## Co2Cs (P4/nmm)
ML-r²SCAN results
remark: without LO-TO splitting
highest zone-center phonon frequency: 321 cm-1